Surrogate-model predictions:

At the ML-HSE06 with spin–orbit coupling level, the Ge0.4375Si0.5625/Sn0.09375Ge0.90625 interface, pseudomorphic on Si0.5Ge0.5(001) (remark: this method failed a lab check) shows an E_v(Si0.5625Ge0.4375) - E_v(Ge0.90625Sn0.09375) of -0.8 eV. According to ML-HSE06 with spin–orbit coupling, Al0.5625Ga0.4375N/ZnO on GaN(10−10) (remark: this method failed a lab check) has an E_v(Al0.5625Ga0.4375N) - E_v(ZnO) of -0.4 eV. According to ML-HSE06 with spin–orbit coupling, the AlSb0.375As0.625/Al0.375In0.625As interface, pseudomorphic on InP(001) (remark: this method failed a lab check) has an E_v(AlAs0.625Sb0.375) - E_v(In0.625Al0.375As) of 0.1 eV. At the ML-HSE06 with spin–orbit coupling level, the Zn0.625Mg0.375O/Mg0.375Cd0.1875Zn0.4375O interface, pseudomorphic on GaN(10−10) (remark: this method failed a lab check) shows an E_v(Mg0.375Zn0.625O) - E_v(Mg0.375Cd0.1875Zn0.4375O) of 0.0 eV. At the ML-HSE06 with spin–orbit coupling level, the MgTe0.6875S0.3125/Cd0.875Hg0.125Te interface, pseudomorphic on CdS0.3125Te0.6875(001) (remark: this method failed a lab check) shows an E_v(MgS0.3125Te0.6875) - E_v(Hg0.125Cd0.875Te) of -0.8 eV. At the ML-HSE06 with spin–orbit coupling level, the In0.9375Ga0.0625As0.8125Sb0.1875/In0.9375Al0.0625As0.5625Sb0.4375 interface, pseudomorphic on GaSb(001) (remark: this method failed a lab check) shows an E_v(In0.9375Ga0.0625As0.8125Sb0.1875) - E_v(In0.9375Al0.0625As0.5625Sb0.4375) of -0.2 eV. According to ML-HSE06 with spin–orbit coupling, the In0.375Al0.375Ga0.25As0.8125P0.1875/Ga0.625Al0.375As interface, pseudomorphic on In0.1875Al0.8125As(001) (remark: this method failed a lab check) has an E_v(In0.375Al0.375Ga0.25As0.8125P0.1875) - E_v(Al0.375Ga0.625As) of -0.1 eV. At the ML-HSE06 with spin–orbit coupling level, the Si/Ge0.9375Si0.0625 interface, pseudomorphic on Sn0.75Ge0.25(001) (remark: this method failed a lab check) shows an E_v(Si) - E_v(Si0.0625Ge0.9375) of -0.4 eV. At the ML-HSE06 with spin–orbit coupling level, the Al0.25Ga0.75As0.25P0.75/In0.1875Al0.8125As0.5625P0.4375 interface, pseudomorphic on GaP(001) (remark: this method failed a lab check) shows an E_v(Al0.25Ga0.75As0.25P0.75) - E_v(In0.1875Al0.8125As0.5625P0.4375) of 0.0 eV. According to ML-HSE06 with spin–orbit coupling, the InSb0.25As0.75/Al0.75In0.25P interface, pseudomorphic on In0.5Al0.5As(001) (remark: this method failed a lab check) has an E_v(InAs0.75Sb0.25) - E_v(In0.25Al0.75P) of 1.1 eV. According to ML-HSE06 with spin–orbit coupling, the Ga0.8125In0.1875As/GaP interface, pseudomorphic on InP(110) (remark: this method failed a lab check) has an E_v(In0.1875Ga0.8125As) - E_v(GaP) of 0.2 eV. At the ML-HSE06 with spin–orbit coupling level, the GaSb0.8125As0.1875/In0.6875Ga0.3125As0.5625Sb0.4375 interface, pseudomorphic on GaSb(110) (remark: this method failed a lab check) shows an E_v(GaAs0.1875Sb0.8125) - E_v(In0.6875Ga0.3125As0.5625Sb0.4375) of 0.2 eV.